Values estimated by a neural network for known or invented materials (not simulated directly)

With ML-RPBE, we obtain for CaNi₇Au₅₆(111) surface (Fm-3m) an E_ads of CH₃ (RPBE) of 0.8 eV.